Na2MoO4 (Pnma)
functional: ML-r²SCAN+rVV10
remark: without LO-TO splitting
highest zone-center phonon: 947 cm-1